At the ML-r2SCAN meta-GGA level, CsNO4 [Pnma] shows an elastic stiffness constant C12 of 12 GPa. At the ML-r2SCAN meta-GGA level, K(H3AsO4)(H2AsO4) [P21/c] shows an elastic stiffness constant C12 of 17 GPa. At the ML-r2SCAN meta-GGA level, La7Sc8In5Fe2Pd4 [R-3m] shows an elastic stiffness constant C12 of 44 GPa. At the ML-r2SCAN+rVV10 level, the strontium zinc tin antimonide SrZnSn2Sb4 [I-4] shows an elastic stiffness constant C12 of 33 GPa. At the ML-r2SCAN+rVV10 level, C12H24Br2FeN24O6 [P-1] shows an elastic stiffness constant C12 of 17 GPa. At the ML-r2SCAN meta-GGA level, SrAu2O4 [I41/a] shows an elastic stiffness constant C12 of 76 GPa. According to ML-r2SCAN meta-GGA, NiAu6Al2 intermetallic [C2/m] has an elastic stiffness constant C12 of 137 GPa. According to ML-r2SCAN meta-GGA, Sr2YRuO6 [Fm-3m] has an elastic stiffness constant C12 of 76 GPa.